Estimated by a model fitted to DFT

estimated r2SCAN+rVV10 predicts that monazite-type LaPO4(001) covered by Al(111) (remark: this method failed a lab check: a work of adhesion's change between two substrates) has an interfacial cleavage energy of 0.74 J m-2.

estimated r2SCAN+rVV10 gives Fm-3m VH2(111) on Pnma LaYO3(110) (remark: this method failed a lab check: work of separation) a work of separation (WoS) of 1.21 J m-2.

estimated r2SCAN+rVV10 gives Pm-3m ScAl3(111) on Pm-3m Ti3AlN(110) a work of separation (WoS) of 3.09 J m-2.

estimated r2SCAN+rVV10 predicts that C49-type HfSi2(101) covered by Ru(0001) (remark: this method has passed no lab check, and failed one on pairs that react) has an interfacial cleavage energy of 4.31 J m-2.

estimated r2SCAN+rVV10 gives TiAl(110)/Ni3Ge(100) a work of separation (WoS) of 5.1 J m-2.

estimated r2SCAN+rVV10 predicts that R3m NiS(10-11) on P2/c GdTaO4(010) (remark: this method failed a lab check: work of separation) has a work of separation (WoS) of 0.52 J m-2.

estimated r2SCAN+rVV10 gives CoSi(100)/Pm(0001) a work of separation (WoS) of 3.4 J m-2.

estimated r2SCAN+rVV10 gives RuO2(110)/ZrSe3(001) (remark: this method failed a lab check: work of separation) a work of separation (WoS) of 0.42 J m-2.